Surrogate-model predictions

AgScSe₂(101̄0) with a strontium(0001) overlayer by ML-predicted r2SCAN+rVV10 (remark: this method failed a lab check: work of separation) => work of separation W_sep 1.55 J m⁻²
copper indium oxide (011̄2) with a ScPtSb(110) overlayer by ML-predicted r2SCAN+rVV10 => work of separation W_sep 1.86 J m⁻²
MgBe₂N₂(0001) with a nickel ditelluride (0001) overlayer by ML-predicted r2SCAN+rVV10 (remark: this method failed a lab check: work of separation) => work of separation W_sep 0.38 J m⁻²
lanthanum fluorosulfide (001) with a rhodium silicide (100) overlayer by ML-predicted r2SCAN+rVV10 (remark: this method failed a lab check: work of separation) => work of separation W_sep 1.11 J m⁻²
iron diphosphide (101) with a Ta₂Se(001) overlayer by ML-predicted r2SCAN+rVV10 (remark: this method failed a lab check: work of separation) => work of separation W_sep 0.58 J m⁻²
ε-GaSe(0001) with a Nb₃B₄(001) overlayer by ML-predicted r2SCAN+rVV10 (remark: this method failed a lab check: work of separation) => work of separation W_sep 1.17 J m⁻²
TiGa₃(001) with a MgPd(111) overlayer by ML-predicted r2SCAN+rVV10 => work of separation W_sep 2.79 J m⁻²
rhombohedral alumina(011̄2) with a FeNi(001) overlayer by ML-predicted r2SCAN+rVV10 (remark: this method failed a lab check: work of separation) => work of separation W_sep 1.68 J m⁻²
Ba₂ZnSb₂(011) with a Ru₂Si(010) overlayer by ML-predicted r2SCAN+rVV10 (remark: this method failed a lab check: work of separation) => work of separation W_sep 1.9 J m⁻²
RbHoSe₂(101̄4) with a Ta₂Ni(211) overlayer by ML-predicted r2SCAN+rVV10 (remark: this method failed a lab check: work of separation) => work of separation W_sep 1.57 J m⁻²
barium orthovanadate (011̄2) with a lanthanum indate (100) overlayer by ML-predicted r2SCAN+rVV10 => work of separation W_sep 1.19 J m⁻²
Co₂MnSn(100) with a tantalum monoboride (010) overlayer by ML-predicted r2SCAN+rVV10 => work of separation W_sep 5.32 J m⁻²
C2/m CuAl(001) on I41/amd Sn(100) by ML-predicted r2SCAN+rVV10 => work of separation W_sep 1.93 J m⁻²
germanium selenide (100) with an aluminum fluoride (011̄2) overlayer by ML-predicted r2SCAN+rVV10 => work of separation W_sep 0.22 J m⁻²
SrMg₂Sb₂(0001) with a ruthenium diboride (100) overlayer by ML-predicted r2SCAN+rVV10 (remark: this method failed a lab check: work of separation) => work of separation W_sep 1.71 J m⁻²
aluminum antimonide (111)B with a LaGa₂(0001) overlayer by ML-predicted r2SCAN+rVV10 (remark: this method failed a lab check: work of separation) => work of separation W_sep 2.18 J m⁻²